Neural-network predictions for materials that may not exist (not calculations).

Ge2 Mn6 N3 Sc10 (Imm2) by ML-r²SCAN → incompressibility 92 GPa
amorphous Si34Pd25Al21Ti20 oxide by ML-r2SCAN with HSE06's shift (remark: a learned potential made the glass; this method failed a lab check) → estimated E_g (Tauc) 4.0 eV
junction between InAs0.0625P0.9375 and AlAs, (001) orientation, at the in-plane lattice constant of InP by ML-HSE06+SOC (remark: this method failed a lab check) → barrier height for electrons going from InAs0.0625P0.9375 to AlAs 0.4 eV
bcc Ta, dilute Cu solute by ML-r²SCAN → impurity solution energy relative to its pure element 0.7 eV
Bi1 Fe26 Gd1 Ge26 (R3m) by ML-HSE → estimated bandgap 0.0 eV
Ga3 Mo4 N12 Sc1 (Cmc21) by ML-r²SCAN → rigidity modulus 66 GPa
junction between Cd0.125Zn0.875O and AlN, (10−10) orientation, at the in-plane lattice constant of Al0.1875Ga0.8125N by ML-HSE06+SOC (remark: this method failed a lab check) → barrier height for holes going from Cd0.125Zn0.875O to AlN 0.9 eV
crystalline Nb3HfC4/amorphous HfO2 by ML-r²SCAN (remark: a learned potential made the glass) → work of separation with slabs frozen at the interface geometry 1.8 J/m²
Ga1 Mg1 Pd4 (R-3m) by ML-r²SCAN → plasma frequency 5.4 eV
NbGe2 (10-10)/MgO (100) Schottky contact by ML-r2SCAN+rVV10 with HSE06 band edges (remark: this method failed a lab check) → electron barrier height 2.8 eV
Na1 P1 Zn1 (P4/nmm), V_P by ML-HSE (remark: further charges may be stable) → trap level E_t − E_v (0/-1) 1.4 eV
Cr2 In7 Mg1 O12 (R32) by ML-r²SCAN (remark: without LO-TO splitting) → highest phonon wavenumber at q = 0 (without LO–TO splitting) 621 1/cm
junction between In0.4375Ga0.5625As and Al0.6875Ga0.3125As0.875Sb0.125, (001) orientation, at the in-plane lattice constant of InP by ML-HSE06+SOC (remark: this method failed a lab check) → barrier height for electrons going from In0.4375Ga0.5625As to Al0.6875Ga0.3125As0.875Sb0.125 0.8 eV
Ba5 P9 (Fdd2) by ML-r²SCAN → estimated bandgap 0.0 eV
film of Na2HgO2 (001) on 4H SiC (0001)A by ML-r2SCAN+rVV10 with HSE06 band edges → barrier height for holes going from Na2HgO2 to SiC -0.5 eV
Pt3Zn–Ge (110) interface by ML-r²SCAN → interface energy per unit area -0.4 J/m²
Ba1 O4 Zn1 (I-42d) by ML-r²SCAN → estimated bandgap 2.9 eV
CoAl–F-terminated diamond (001) interface by ML-r²SCAN → interface energy per unit area -2.3 J/m²
O3 Sn1 Ti1 (P21/m), Fe_i by ML-HSE (remark: further charges may be stable) → trap level E_t − E_v (+1/0) 2.2 eV
B1 Ru2 Si2 Tm1 (P4/mmm) by ML-r²SCAN → plasma frequency 4.3 eV
FeRh (100)/KNbO3 (100) Schottky contact by ML-r2SCAN+rVV10 with HSE06 band edges (remark: this method failed a lab check) → electron barrier height 0.0 eV
Lu2 Nb1 O12 Os1 Sr4 (P-1) by ML-r²SCAN (remark: without LO-TO splitting) → highest phonon wavenumber at q = 0 (without LO–TO splitting) 817 1/cm
glassy Zr0.64Si0.19B0.17O1.915 by ML-r2SCAN+rVV10 (remark: a learned potential made the glass) → energy of formation -3.3 eV per atom
Cu2 Ge1 Hg1 Te4(110) surface (I-4) by ML-r2SCAN+rVV10 → surface energy γ 0.5 J/m²
In14 Nb1 Te14 (P-1) by ML-r2SCAN+rVV10 → formation energy per atom -0.3 eV per atom
amorphous SiO2/HfO2 with an oxide layer of 75% Ag and 25% Ca by ML-r²SCAN (remark: a learned potential made the glass; this method failed a lab check; the HfO2 is largely crystalline) → threshold voltage shift ΔV_th -0.98 V
Ga (010)/Sn-ended 211 MAX-type Ti2SnC (0001) by ML-r2SCAN+rVV10 (remark: this method failed a lab check) → work of separation 1.7 J/m²
Cl2 Te2 Th1(20-1) surface (C2/m) by ML-r2SCAN+rVV10 → work function Φ 5.0 eV
Nb8 O36 Pd1 Sn3 Sr12 (Pmm2) by ML-r2SCAN+U → formation energy per atom -2.9 eV per atom
K1 Li4 Nb1 O5 (P-1), W_Nb by ML-r2SCAN with HSE06 band edges (remark: further charges may be stable) → trap level E_t − E_v (0/-1) 5.0 eV
Al8 Cr4 Yb1 (I4/mmm) by ML-r²SCAN → estimated bandgap 0.0 eV
Ge1 Pa2 S2 Te8 (R3), temperature: 300 by ML-r2SCAN+rVV10 → average lattice thermal conductivity κ_L at 300 K without isotope scattering (Boltzmann transport equation, r2SCAN) 0.7 W m⁻¹ K⁻¹